Approximate values from a learned model for materials that may not exist (not simulated directly):

Ca2AlO4 (I4/mmm) was studied in ML-DFT (r2SCAN), where its Debye temperature of the mean phonon frequency equals 643 K.

Within ML-r2SCAN+rVV10, orthorhombic Cs2WO4 (Pnma, No. 62) is found to have a Debye temperature of the mean phonon frequency of 529 K.

Within ML-DFT (r2SCAN), trigonal ScAl2F9 (P321, No. 150) is found to have a Debye temperature of the mean phonon frequency of 679 K.

monoclinic MgMnGa4Se8 (C2, No. 5) was studied in ML-r2SCAN+rVV10, where its Debye temperature of the mean phonon frequency equals 317 K.

Within ML-DFT (r2SCAN), Dy2Ge2O7 (Fd-3m) is found to have a Debye temperature of the mean phonon frequency of 730 K.

orthorhombic Tm(OH)2Cl (Pnma, No. 62) was studied in ML-r2SCAN+rVV10, where its Debye temperature of the mean phonon frequency equals 1437 K.

Within ML-r2SCAN+rVV10, tetragonal Al2SeS2 (I41md, No. 109) is found to have a Debye temperature of the mean phonon frequency of 507 K.

tetragonal ZnPtYO4 (P-4, No. 81) was studied in ML-DFT (r2SCAN), where its Debye temperature of the mean phonon frequency equals 613 K.

orthorhombic IrSb3 (Pnma, No. 62) was studied in ML-DFT (r2SCAN), where its Debye temperature of the mean phonon frequency equals 270 K.

Within ML-r2SCAN+rVV10, cubic ordered Cd0.75Zn0.25Se (P-43m, No. 215) is found to have a Debye temperature of the mean phonon frequency of 249 K.

rhombohedral RbSiF (R-3m, No. 166) was studied in ML-DFT (r2SCAN), where its Debye temperature of the mean phonon frequency equals 396 K.

O4IrIn (F-43m) was studied in ML-DFT (r2SCAN), where its Debye temperature of the mean phonon frequency equals 681 K.

monoclinic Mn2Ca(PO4)3 (C2/c, No. 15) was studied in ML-r2SCAN+U, where its Debye temperature of the mean phonon frequency equals 927 K.

CoBe3 (P4/mmm) was studied in ML-DFT (r2SCAN), where its Debye temperature of the mean phonon frequency equals 865 K.

triclinic La4Ag2MoOs3O16 (P-1, No. 2) was studied in ML-DFT (r2SCAN), where its Debye temperature of the mean phonon frequency equals 591 K.

Within ML-r2SCAN+U+rVV10, rhombohedral CaCoAs10O24 (R-3m, No. 166) is found to have a Debye temperature of the mean phonon frequency of 781 K.

Within ML-DFT (r2SCAN), orthorhombic Al10As3P3S6 (Pmm2, No. 25) is found to have a Debye temperature of the mean phonon frequency of 536 K.

trigonal Lu2O2Te (P-3m1, No. 164) was studied in ML-DFT (r2SCAN), where its Debye temperature of the mean phonon frequency equals 445 K.

Within ML-r2SCAN+rVV10, monoclinic KPrHfAsS6 (P21, No. 4) is found to have a Debye temperature of the mean phonon frequency of 366 K.

monoclinic BaSb2O4 (C2/m, No. 12) was studied in ML-r2SCAN+rVV10, where its Debye temperature of the mean phonon frequency equals 539 K.

Within ML-DFT (r2SCAN), BeAlAs3S12 (P1) is found to have a Debye temperature of the mean phonon frequency of 485 K.

Within ML-DFT (r2SCAN), triclinic Nd2SiO4(CN2) (P-1, No. 2) is found to have a Debye temperature of the mean phonon frequency of 915 K.

orthorhombic Na4MnFeO6 (Cmm2, No. 35) was studied in ML-r2SCAN+U, where its Debye temperature of the mean phonon frequency equals 622 K.

Within ML-r2SCAN+rVV10, orthorhombic MgCd2Te3 (Imm2, No. 44) is found to have a Debye temperature of the mean phonon frequency of 232 K.